crystal  symmetry  case  theory  remark  result
LaLuO3/KNbO3 on KTaO3(001)  -  -  an ML model of a dielectric-dependent hybrid+SOC  this method failed a lab check  conduction band step from LaLuO3 to KNbO3 -3.97 eV
V2Fe4PbO12  #160  (0001) surface plane  ML-r²SCAN  -  E_vac − E_VBM 5.75 eV
cadmium(II) sulfide (CdS)  #216  S monovacancy  ML-DD-RSH-CAM  further charges may be stable  (1-/0) acceptor level above the valence band 2.97 eV
Ge0.375Si0.625/Si0.6875Ge0.1875Sn0.125 interface, strained to Ge (001)  -  -  ML-HSE06+SOC  this method failed a lab check  valence band step from Si0.6875Ge0.1875Sn0.125 to Si0.625Ge0.375 -0.01 eV